Calculated results with some random noise added

α-quartz SiO2, B_Si-H_i complex by approximate HSE06 => binding energy (positive if they attract) (B_Si(0) + H_i(+1) → B_Si–H_i(+1)) 0.85 eV
monoclinic HfO2, nearest-neighbor pair of W substituting for Hf and a La_Hf substitution by approximate HSE06 (remark: some electrons of La_Hf–W_Hf(-4) may be the host's own; some electrons of W_Hf(-3) may be the host's own) => fixed-charge binding energy for La_Hf(-1) + W_Hf(-3) → La_Hf–W_Hf(-4) 0.02 eV